Estimates for ideal, clean interfaces

- trigonal Ta$_{2}$N(10$\bar{1}$0)/4H SiC(11$\bar{2}$0) interface: surrogate r²SCAN+rVV10 (remark: this method failed a lab check: work of separation) work of separation 3.9 J/m²
- cubic YB$_{6}$(111)/trigonal MgCl$_{2}$(0001) interface: surrogate r²SCAN+rVV10 (remark: this method failed a lab check: work of separation) work of separation 0.2 J/m²
- Cr(110) on IrO2(101) (rutile structure): surrogate r²SCAN+rVV10 (remark: this method has passed no lab check, and failed one on pairs that react) work of separation 4.9 J/m²
- orthorhombic YGe$_{3}$(010)/cubic ScSb(100) interface: surrogate r²SCAN+rVV10 work of separation 1.5 J/m²
- cubic Ni$_{3}$Ge(111)/cubic Co$_{2}$MnSn(111) interface: surrogate r²SCAN+rVV10 work of separation 3.9 J/m²
- cubic ScAl$_{3}$(100)/tetragonal Rb$_{2}$HgO$_{2}$(001) interface: surrogate r²SCAN+rVV10 (remark: this method failed a lab check: work of separation) work of separation 1.1 J/m²
- Pm-3m MgAg(100) on Immm Ti3B4(001): surrogate r²SCAN+rVV10 work of separation 2.2 J/m²
- cubic KCl(110)/cubic SrN$_{2}$O$_{6}$(110) interface: surrogate r²SCAN+rVV10 work of separation 0.3 J/m²
- tetragonal BaS$_{3}$(100)/trigonal ThCu$_{2}$P$_{2}$(0001) interface: surrogate r²SCAN+rVV10 work of separation 0.8 J/m²
- La(001) coating on Al-terminated Ti$_{2}$AlN(0001): surrogate r²SCAN+rVV10 (remark: this method has passed no lab check, and failed one on pairs that react) work of separation 2.1 J/m²
- cubic LaRh$_{2}$(111)/orthorhombic Fe$_{3}$C(110) interface: surrogate r²SCAN+rVV10 work of separation 2.7 J/m²
- hexagonal Mg(0001)/rhombohedral BaTiO$_{3}$(11$\bar{2}$0) interface: surrogate r²SCAN+rVV10 (remark: this method failed a lab check: work of separation) work of separation 1.1 J/m²